Calculated results with some random noise added

With approximate r2SCAN, we obtain for Co migration by the vacancy mechanism in Pt in Fm-3m (fcc, on Pt's site, paired with a vacancy of Pt) (remark: In r2SCAN the guest polarises the host, so that the supercell has 24 Bohr magnetons at the lowest form, and 20 at the saddle; The program warned of saddle_point at the lowest form or on the highest hop, so an electronic state may not be the lowest) a migration barrier (in all three dimensions) of 0.97 eV.
Calculations on substitutional B on the Ge site immediately neighbouring a single Ga atom replacing Si in zinc-blende SiGe in F-43m (an ordered alloy) with approximate HSE06 yield a binding energy associated with B_Ge(-1) + Ga_Si(-1) → B_Ge–Ga_Si(-2) of -0.03 eV.